magnesium mercury titanium oxide (Mg3HgTi4O12) (P2_1/m) / ML-HSE06, on the structure from r2SCANh / ε_∞ (HSE06): 4.65
SbCsI4 (P2_1/c) / ML-r2SCAN meta-GGA / high-frequency dielectric constant ε_∞ (r2SCAN): 5.05
GaGd2SbO7 (P4_1) / ML-HSE06 hybrid DFT / ion-clamped dielectric constant: 3.92
C13H16O4S (P2_1) / ML-HSE06, on the structure from r2SCAN / ion-clamped dielectric constant: 2.61
KSmC2O6 (C2/c) / ML-r2SCAN meta-GGA / ion-clamped dielectric constant: 2.71
CsCdBr3 (P63/mmc) / ML-r2SCAN+U+rVV10 and HSE06 / ion-clamped dielectric constant: 3.30
In5Ti3RbCs6S17 (Pnma) / ML-r2SCAN meta-GGA / ion-clamped dielectric constant: 4.18
Rb2PtN2O4F2 (Cmce) / ML-HSE06 hybrid DFT / ion-clamped dielectric constant: 2.67